Properties predicted by machine learning for materials that may not exist (not simulated directly)

tetragonal CaNd₂BaO₅ (space group I4/mcm) by ML-r²SCAN => electronic permittivity by r2SCAN 4.22
triclinic GaEuO₃ (space group P-1) by ML-HSE06 => electronic permittivity 3.58